Properties predicted by machine learning for materials that may not exist (not first-principles results)

[ML-r²SCAN] Sc10GaTe2Se2S5 [P4/mmm] (remark: probably metallic, and in good metals electrons carry most of the heat): minimum lattice thermal conductivity = 0.9 W/m·K
[ML-r²SCAN] Rh6Al2P [Fm-3m] (remark: probably metallic, and in good metals electrons carry most of the heat): minimum lattice thermal conductivity = 1.2 W/m·K
[ML-r²SCAN+rVV10] monoclinic barium indium gallium oxide (Ba8In3GaO4) [Pm, no. 6] (remark: probably metallic, and in good metals electrons carry most of the heat): minimum lattice thermal conductivity = 0.38 W/m·K
[ML-r²SCAN] Th10Ir3Ge3 [P-62m] (remark: probably metallic, and in good metals electrons carry most of the heat): minimum lattice thermal conductivity = 0.41 W/m·K